Sc₄MgCoZn₂ [R-3m] by ML-r2SCAN => σ_abs/V for a small spherical nanoparticle in water at λ = 700–1350 nm 6.89 μm²/μm³
SrPdZn [P6₃/mmc] by ML-r2SCAN => σ_abs/V for a small spherical nanoparticle in water at λ = 700–1350 nm 8.21 μm²/μm³
LaYInGa [F-43m] by ML-r2SCAN => σ_abs/V for a small spherical nanoparticle in water at λ = 700–1350 nm 3.37 μm²/μm³
Zr₃Al₅CdCo₂Ge₆ [Immm] by ML-r2SCAN => σ_abs/V for a small spherical nanoparticle in water at λ = 700–1350 nm 4.01 μm²/μm³
SmPt3Zn2 [P-62m] by ML-r2SCAN => σ_abs/V for a small spherical nanoparticle in water at λ = 700–1350 nm 5.05 μm²/μm³
HgNi5Si2 [Immm] by ML-r2SCAN => σ_abs/V for a small spherical nanoparticle in water at λ = 700–1350 nm 4.51 μm²/μm³
W₂Ge₆B [Fm-3m] by ML-r2SCAN => σ_abs/V for a small spherical nanoparticle in water at λ = 700–1350 nm 3.00 μm²/μm³
Ce₅AuP₂ [I4/mcm] by ML-r2SCAN => σ_abs/V for a small spherical nanoparticle in water at λ = 700–1350 nm 5.80 μm²/μm³
Ga₃Ag₉Sn₂Rh [P4/mmm] by ML-r2SCAN => σ_abs/V for a small spherical nanoparticle in water at λ = 700–1350 nm 2.88 μm²/μm³
Y6GeAs2Se3 [C2/m] by ML-r2SCAN => σ_abs/V for a small spherical nanoparticle in water at λ = 700–1350 nm 15.4 μm²/μm³
Hf2NiRh [Amm2] by ML-r2SCAN => σ_abs/V for a small spherical nanoparticle in water at λ = 700–1350 nm 4.99 μm²/μm³
SrLa₂MgN [P4/mmm] by ML-r2SCAN+rVV10 => σ_abs/V for a small spherical nanoparticle in water at λ = 700–1350 nm 9.3 μm²/μm³
Zr₄Ta₃ [P6/mmm] by ML-r2SCAN => σ_abs/V for a small spherical nanoparticle in water at λ = 700–1350 nm 3.82 μm²/μm³
Sc2Ni10P7Pt [Immm] by ML-r2SCAN => σ_abs/V for a small spherical nanoparticle in water at λ = 700–1350 nm 6.36 μm²/μm³
Ta₃GeGa [Cmcm] by ML-r2SCAN => σ_abs/V for a small spherical nanoparticle in water at λ = 700–1350 nm 4.61 μm²/μm³
Rh2Pd3Pt2 [P-1] by ML-r2SCAN => σ_abs/V for a small spherical nanoparticle in water at λ = 700–1350 nm 2.14 μm²/μm³